Estimates for ideal, clean interfaces

When L12 VRh3 (100) on top of cubic LaNi2 (110) is calculated with ML-predicted r²SCAN+rVV10, the work of separation is 3.88 J/m².
When orthorhombic Ir2Si (001) on top of tetragonal LaOCl (001) is calculated with ML-predicted r²SCAN+rVV10 (remark: this method failed a lab check: work of separation), the work of separation is 0.46 J/m².
When hexagonal Zr3Al3C5 (0001) on top of rhombohedral BaSnF6 (11-20) is calculated with ML-predicted r²SCAN+rVV10 (remark: this method failed a lab check: work of separation), the work of separation is 3.26 J/m².
When tetragonal Ag2BaGeS4 (100) on top of rhombohedral Sr2NI (0001) is calculated with ML-predicted r²SCAN+rVV10, the work of separation is 0.64 J/m².
When C15 MgCu2 (100) on top of monoclinic SrSiO3 (100) is calculated with ML-predicted r²SCAN+rVV10 (remark: this method failed a lab check: work of separation), the work of separation is 0.84 J/m².
When rhombohedral GeSb2Te4 (0001) on top of cubic CeO2 (110) is calculated with ML-predicted r²SCAN+rVV10, the work of separation is 0.4 J/m².
When fcc Pt (100) on top of orthorhombic InGaN2 (010) [wurtzite (10-10)] is calculated with ML-predicted r²SCAN+rVV10 (remark: this method failed a lab check: work of separation), the work of separation is 3.15 J/m².
We ran ML-predicted r²SCAN+rVV10 on hexagonal NiSb (10-10) on top of trigonal HfS2 (0001) (remark: this method failed a lab check: work of separation) and found that its work of separation is 0.29 J/m².
We ran ML-predicted r²SCAN+rVV10 on P4/nmm PaAs2(001) on Pm-3m VIr3(110) and found that its work of separation is 3.55 J/m².
When monoclinic ZrTe3 (001) on top of hexagonal Pt2Ge (10-10) is calculated with ML-predicted r²SCAN+rVV10, the work of separation is 1.05 J/m².
We ran ML-predicted r²SCAN+rVV10 on Cc Cu2SiSe3(010) on Fm-3m Na2S(110) and found that its work of separation is 0.78 J/m².
We ran ML-predicted r²SCAN+rVV10 on orthorhombic TlI (010) on top of trirutile MgSb2O6 (101) and found that its work of separation is 0.51 J/m².